Estimated by a model fitted to DFT

ML-predicted HSE predicts that La(Hf)-I(O) in m-HfO2 has a binding energy (positive if they attract) (I_O(+3) + La_Hf(+1) → I_O–La_Hf(+4)) of 1.68 eV.